Properties predicted by machine learning for known or invented materials (not simulated directly):

glassy 91.9HfO<sub>2</sub>·8.1Sc<sub>2</sub>O<sub>3</sub> by ML-DFT-r2SCAN (remark: a learned potential made the glass) -> static dielectric constant 19.4
ThO<sub>2</sub>(111) (fluorite structure)/Au(111) interface by ML-r2SCAN+rVV10 with HSE06 band edges -> electron barrier 3.35 eV
Cu<sub>3</sub>Al<sub>5</sub>As<sub>2</sub>Se<sub>6</sub> [I-43m, #217] by ML-r2SCAN+rVV10 -> estimated band gap 1.41 eV
Al<sub>3</sub>Zn<sub>2</sub>Cu<sub>4</sub>Pd<sub>5</sub>Se<sub>10</sub> [Cm, #8] by ML-DFT-r2SCAN (remark: without LO-TO splitting) -> highest zone-center phonon frequency 373 cm⁻¹
glassy 70Ga<sub>2</sub>O<sub>3</sub>·20Al<sub>2</sub>O<sub>3</sub>·10Y<sub>2</sub>O<sub>3</sub> by ML-DFT-r2SCAN (remark: a learned potential made the glass) -> formation energy -2.56 eV/atom
sulfur in ruthenium at 750 K by ML-DFT-r2SCAN -> free energy of segregation to grain boundaries -1.64 eV
Hg<sub>4</sub>N<sub>2</sub>BrCl [R-3m, #166] by ML-DFT-r2SCAN -> hole mass 1.03 m_e
crystalline Hf<sub>3</sub>VN<sub>4</sub> electrode on HfO<sub>2</sub> by ML-DFT-r2SCAN (remark: a learned potential made the glass) -> unrelaxed work of separation 2.47 J/m²